Machine-learning estimates, not calculations

estimated r²SCAN+rVV10 gives CoSi(110) on top of HoMg(110) an interface separation energy of 2.99 J/m2.
estimated r²SCAN+rVV10 predicts that V(110)/HfSiO4(101) (remark: this method failed a lab check: a work of adhesion's change between two substrates) has a work of interfacial separation per unit area of 2.03 J/m2.
estimated r²SCAN+rVV10 gives Pm-3m YAg(111) on Pnma BaSi2O5(100) (remark: this method failed a lab check: work of separation) an interface separation energy of 1.1 J/m2.
estimated r²SCAN+rVV10 gives CdO(100) on top of Y6WO12(01-12) an interface separation energy of 1.09 J/m2.
estimated r²SCAN+rVV10 predicts that Cu3Al(100) on top of TbHg(111) has an interface separation energy of 2.35 J/m2.
estimated r²SCAN+rVV10 predicts that Nb3Te(111) on top of PbSe(111) (remark: this method failed a lab check: work of separation) has an interface separation energy of 2.19 J/m2.
estimated r²SCAN+rVV10 predicts that Pt(001)/Zr-terminated SrZrO3(010) (remark: this method failed a lab check: a work of adhesion's change between two substrates) has a work of interfacial separation per unit area of 1.59 J/m2.
estimated r²SCAN+rVV10 predicts that ThN(100) on top of FeSn(20-21) has an interface separation energy of 1.94 J/m2.